Surrogate-model predictions

Task: estimate the surrogate HSE06 result for In on Hf's site next to interstitial Li in polar orthorhombic HfO2.
Answer: pair binding energy for a Fermi level at the conduction band's bottom 0.21 eV

Task: estimate the ML-estimated HSE06 result for one Br atom in place of a host O atom with Sc on the Ge sublattice as its nearest neighbour in hexagonal GeO2.
Answer: binding energy (positive if they attract) (Fermi level at mid-gap) 1.34 eV

Q: What does ML-HSE06 give for Ca on C's site next to Ge on C's site in diamond?
A: The binding energy (Fermi level at mid-gap) is 2.05 eV.

Q: What does estimated HSE06 give for one Zr atom in place of a host Ga atom adjacent to one Na atom in an interstitial position in cubic GaAs?
A: The complex binding energy, Zr_Ga(+1) + Na_i(+1) → Zr_Ga–Na_i(+2) is -0.24 eV.

Task: estimate the estimated HSE06 result for the S_N-Te_N pair in wurtzite AlN.
Answer: energy lowering upon pairing, S_N(+1) + Te_N(+2) → S_N–Te_N(+3) -0.69 eV

Q: What does surrogate HSE06 give for substitutional Be on the Si site paired with a single B atom replacing Si at nearest-neighbour distance in beta-SiC?
A: The binding energy at E_F = the valence band's top is 0.62 eV.

Q: What does ML-predicted HSE06 give for a Li_i interstitial beside a V_P vacancy in zinc-blende InP?
A: The binding energy at E_F = the valence band's top is -0.51 eV.

Q: What does ML-predicted HSE06 give for a complex of niobium at a gallium site and a Ni_i interstitial in In0.5Ga0.5As, with In and Ga in alternate (001) planes (the real alloy is mostly random)?
A: The binding energy at E_F = mid-gap is 0.18 eV.

Q: What does ML-predicted HSE06 give for substitutional C on the O site paired with substitutional P on the Al site at nearest-neighbour distance in α-Al2O3?
A: The binding energy associated with C_O(-1) + P_Al(+1) → C_O–P_Al(0) is 4.39 eV.

Q: What does ML-estimated HSE06 give for a S atom occupying a P site paired with substitutional Y on the Ga sublattice in zinc-blende GaP (space group F-43m)?
A: The energy released by the reaction S_P(+1) + Y_Ga(0) → S_P–Y_Ga(+1) is 0.24 eV.

Q: What does ML-estimated HSE06 give for Ga replacing an O atom paired with interstitial Co in cubic Y2O3 (space group Ia-3)?
A: The complex binding energy, Ga_O(0) + Co_i(+1) → Ga_O–Co_i(+1) is 0.9 eV.

Task: estimate the ML-estimated HSE06 result for a complex of Ga at an O site and Zr in place of one Cu atom in cuprite (Cu2O).
Answer: pair binding energy (Ga_O(+1) + Zr_Cu(+1) → Ga_O–Zr_Cu(+2)) 0.27 eV

Task: estimate the surrogate HSE06 result for Ga at an interstitial site in the first coordination shell of interstitial Ga in α-GaN.
Answer: binding energy of the complex formed via Ga_i(+2) + Ga_i(+3) → Ga_i–Ga_i(+5) -2.14 eV

Q: What does ML-HSE06 give for the Mg_Si-Zn_Si complex in β-Si3N4?
A: The Fermi-level-dependent binding energy at mid-gap is -2.09 eV.

Q: What does ML-predicted HSE06 give for Ca on the Zn sublattice and the K_Zn substitutional defect side by side in wurtzite ZnO?
A: The association energy for Ca_Zn(0) + K_Zn(+1) → Ca_Zn–K_Zn(+1) is 0.17 eV.

Task: estimate the ML-predicted HSE06 result for O occupying one Si site and the Pt-on-Si substitution on neighbouring sites in silicon.
Answer: binding energy (positive if they attract) (O_Si(0) + Pt_Si(-1) → O_Si–Pt_Si(-1)) 1.92 eV